Estimates, from a fitted model

# ML-estimated polycrystalline bulk modulus [gigapascals]; ML-estimated thermal conductivity [W m⁻¹ K⁻¹]
CuCl3O9: 16.1 1.86
Co0.99Fe0.01CO3: 126 5.1
ScHfPd2Sb2: 112 3.55
GeWO4: 189 6.5
Mg0.82Fe0.18O: 162 8.3
CrHS2: 52 4.22
Mn1.05O0.8S0.2: 117 4.00
Cd2Fe2Se7: 45.3 1.54
Fe0.05Mg0.95Ho2Se4: 62 2.23
Ba5Mn3Te2O15: 128 2.85
SiGeCo: 160 43.3
CoPtSe2: 117 24.9
CaCo2H2: 81 17.1
LiFeGaF6: 75 2.67
Sm1.44Bi0.56Ir2O7: 189 2.74
CaFe2O3S (Imm2): 83 3.18
SmGaO3: 185 6.1
Ge3Ga2Fe3O12: 172 3.95
Sr2YbTaO6: 144 2.98
Ba2MgC2O7: 66 2.18
Nb2MoO8: 94 2.67
NaMg2CuF7 (Fd-3m): 70 2.84
Al0.25Ga0.75Sb: 56 13.8
Sb2Se2.62S0.38: 29.6 0.84
K0.9Na1.1MgC2O6: 57 2.38
Ge0.54TePb0.46: 32.0 0.75
Al1.002Fe0.0028Er0.0002HO2: 151 11.0
S3HgH6Se: 13.1 1.08
LaOs4P11.96Sb0.04: 191 7.1
ScB2C2 (P4/mbm): 128 55
GeZn2 (P63/mmc): 71 24.9
MgZnPF: 76 3.48